Estimates, from a fitted model

# ML-estimated Debye characteristic temperature [K]; ML-estimated Young's modulus [GPa]; ML-estimated coefficient of thermal conductivity [W/(cm K)]
Ta2.04Nb18.36Ru5.7Ge3.9: 381, 266, 0.115
ZrNb2Ga2 [Cc]: 370, 210, 0.153
Ni4B7Au2: 439, 229, 0.249
RhGa5Ce: 320, 146, 0.260
Te4As5: 204, 58, 0.0114
Ce3Mn2Ni2C3 [I4/mmm]: 324, 137, 0.0447
MoCo2Ti: 361, 195, 0.240
SnNa3S3: 248, 33.6, 0.0118
DyGeV: 307, 137, 0.0420
ZrPt2Pb: 160, 88, 0.094
Ca4TeS3: 358, 87, 0.057
RuMg2Li3O6: 611, 178, 0.0350
CrP0.5Sb0.5: 401, 175, 0.068
KAs2: 185, 23.0, 0.0118
Cr5B2As: 606, 319, 0.125
ordered BaMg2In2Sb3.5As0.5: 200, 52, 0.0112